According to ML-r²SCAN, Ca2Y2Zn3GeIr in P4/mmm, #123 has a room-temperature resistivity of 45.0 micro-ohm cm.